Predictions of a model fitted to DFT for materials that may not exist (not calculations)

ML-r2SCAN+rVV10 with HSE06 band edges run on film of silicon triboride (100) [Imma] on barium orthostannate (001) [I4/mmm] finished: ΔEv (film relative to the substrate) = 2.50 eV
ML-r2SCAN+rVV10 with HSE06 band edges run on Pmn21 Cu2MgSiS4(010) on P63/mmc InSe(0001) finished: ΔEv (film relative to the substrate) = -0.18 eV
ML-r2SCAN+rVV10 with HSE06 band edges run on P63mc AlN(10-10) on P-3m1 La2O3(0001) finished: ΔEv (film relative to the substrate) = 0.76 eV
ML-r2SCAN+rVV10 with HSE06 band edges run on film of Gd3GaO6(110) [Cmc21] on indium arsenide (110) [F-43m], lattice match 2 (remark: 4f levels left out) finished: ΔEv (film relative to the substrate) = -2.20 eV
ML-r2SCAN+rVV10 with HSE06 band edges run on Pm-3m TlBr(110) on 4H SiC(0001)B, fit 3 finished: ΔEv (film relative to the substrate) = -0.38 eV
ML-r2SCAN+rVV10 with HSE06 band edges run on Fm-3m NaI(100) on R-3m RbSmO2(10-14), fit 2 (remark: 4f levels left out) finished: ΔEv (film relative to the substrate) = -0.38 eV
ML-r2SCAN+rVV10 with HSE06 band edges run on film of zinc tin arsenide (100) [I-42d] on La2Pd2O5(110) [P42/m] finished: ΔEv (film relative to the substrate) = 1.71 eV
ML-r2SCAN+rVV10 with HSE06 band edges run on film of lanthanum aluminate (110) [Pm-3m] on nickel oxide (100) [Fm-3m] finished: ΔEv (film relative to the substrate) = -1.55 eV